# ML estimates for materials that may not exist (not calculations)

* crystalline ZrTiC2 on amorphous SiO2: ML-DFT-r2SCAN (remark: a learned potential made the glass; this method failed a lab check) metal gate effective work function 4.4 eV
* Co₂ZnGe₂(0001) surface [P3̄m1]: an ML model of the study of adsorption in HSE06 (starting from r2SCAN's structures) HSE06 adsorption energy of H -0.3 eV
* SrY₂Si₆ [P6/mmm]: ML-DFT-HSE06 predicted band gap E_g 0.0 eV
* Y₆PdSn₂ [P6̄2m]: ML-DFT-r2SCAN G 31 GPa